Task: estimate the ML-DFT (r2SCAN) result for LiCd$_2$InSe$_4$ (space group C2/c).
Answer: band gap E$_g$ neglecting spin-orbit coupling (r2SCAN) 1.47 eV

Q: What does ML-r2SCAN+U give for ZnNiSnO(PO$_4$)$_2$ (space group Pnma)?
A: The stiffness coefficient c$_{13}$ is 87 GPa.

Q: What does ML-DFT (r2SCAN) give for Sc$_3$Ir$_2$NiSn$_3$ (space group P-62m)?
A: The ε$_1$ at 633 nm is 6.5.

Task: estimate the ML-DFT (r2SCAN) result for Sn$_2$Ir$_3$AuGa$_4$ (space group P-4m2).
Answer: atomisation energy per atom including spin-orbit effects 4.29 eV/atom

Task: estimate the ML-hybrid DFT (HSE06) result for GeSeCl$_2$ (space group Pna2$_1$).
Answer: V/N 31.7 Å³/atom

Task: estimate the ML-DFT (r2SCAN) result for CsK$_2$ReO$_4$ (space group I-4).
Answer: integrated molar absorption coefficient of the strongest IR band 1657 km/mol

Task: estimate the ML-DFT (r2SCAN) result for Y$_3$Pt$_2$S (space group P2/c).
Answer: smallest principal Drude plasma energy ħω_p 2.02 eV

Task: estimate the ML-DFT (r2SCAN) result for TcGe (space group C2/m).
Answer: modulus of hydrostatic compression 197 GPa

Q: What does ML-hybrid DFT (HSE06) give for CuNi$_8$Ga$_7$Te$_8$O$_{48}$ (space group P312)?
A: The μ$_{0M}$ is 0.068 T.

Task: estimate the ML-hybrid DFT (HSE06) result for interstitial F in LaF3 (space group P63/m) (remark: further charges may be stable).
Answer: E$_{CBM}$ - E(-/0) 6.59 eV

Task: estimate the ML-DFT (r2SCAN) result for BaMg$_{11}$ (space group I4$_1$/amd).
Answer: min. plasma freq. 2.74 eV

Q: What does ML-hybrid DFT (HSE06) give for C14H13N3OF (space group P-1)?
A: The predicted band gap with SOC is 3.98 eV.

Q: What does ML-DFT (r2SCAN) give for YHfSbO6 (space group P-31c)?
A: The modulus of hydrostatic compression is 146 GPa.

Q: What does ML-r2SCAN+rVV10 give for Co$_4$O$_2$Te$_3$ (space group P-1)?
A: The Debye temperature (Θ$_D$) is 217 K.

Task: estimate the ML-DFT (r2SCAN) result for Sc2HfAuN (space group P-6m2).
Answer: D$_{calc}$ 9.4 g/cm³

Task: estimate the ML-hybrid DFT (HSE06) result for BaMg4S5 (space group P213).
Answer: predicted lowest direct bandgap 4.01 eV